| formula | symmetry | functional | static εr |
|---|---|---|---|
| Hf2AlRbO6 | P2/m | ML-r2SCAN0 | 10 |
| CsAuS3 | C2/c | ML-r2SCAN and r2SCAN+rVV10 | 7 |
| GaSc2Cu3O6 | P63/mcm | ML-HSE06 hybrid DFT | 11 |
| Na17Er3Ta2O18 | P-1 | ML-r2SCAN and HSE06 | 11 |
| CsRbGeO3 | C2/m | ML-PBE0 | 8 |
| niobium oxide phosphate | P212121 | ML-r2SCAN+U | 15 |
| Ga4In4TeSe3O24 | P-31c | ML-r2SCAN meta-GGA | 12 |
| Ni2ZnEr2SO5 | P-1 | ML-r2SCAN meta-GGA | 17 |
| Al2MgGeO6 | R-3 | ML-r2SCAN0 | 9 |
| Fe7Zn2O12 | C2/m | ML-r2SCAN+U and HSE06 | 16 |
| Cu6VWSe8 | F-43m | ML-r2SCAN+rVV10 | 8 |
| Mg2Y2O7 | P21 | ML-r2SCAN meta-GGA | 12 |
| BiLa3Te6 | R-3 | ML-r2SCAN and r2SCAN+rVV10 | 18 |
| Ga4ErLa3Te12 | Pmn21 | ML-r2SCAN+rVV10 | 17 |
| Zn3Sb2Se6 | I-43m | ML-r2SCAN+rVV10 | 12 |
| BiGa2Cr(CoO3)4 | Fmm2 | ML-r2SCAN meta-GGA | 17 |
| PaCa2Tl3Se6 | C2/c | ML-r2SCAN and r2SCAN+rVV10 | 19 |
| CaCdGeS4 | Fdd2 | ML-r2SCAN+rVV10 | 11 |
| Ac3InSe6 | P-4m2 | ML-r2SCAN meta-GGA | 15 |
| MnCr2S4 | Fd-3m | ML-r2SCAN and HSE06 | 10 |
| InCoLa2O6 | P21/c | ML-r2SCAN+U and HSE06 | 21 |
| CrNiPO4 | P-1 | ML-r2SCAN+U and HSE06 | 8 |
| barium metaniobate | P21/c | ML-r2SCAN meta-GGA | 42 |
| TaGa2O5 | P-1 | ML-r2SCAN+U, with HSE06's ε∞ | 23 |
| MnSnO4 | Ama2 | ML-r2SCANh | 15 |
| Ca2MnO4 | I4/mmm | ML-r2SCAN+U and PBEsol+U | 26 |
| Pa3NaO8 | R-3m | ML-r2SCAN and r2SCAN+rVV10 | 22 |
| RhEuSr3O6 | R-3c | ML-r2SCANh | 14 |
| Ta2MoO7 | P1 | ML-r2SCAN+U and HSE06 | 33 |
| CsSbBrF3 | Cm | ML-r2SCAN meta-GGA | 9 |
| TiSiC2 | Pna21 | ML-r2SCAN meta-GGA | 18 |
| SrTa2O11P2 | R-3m | ML-r2SCAN meta-GGA | 25 |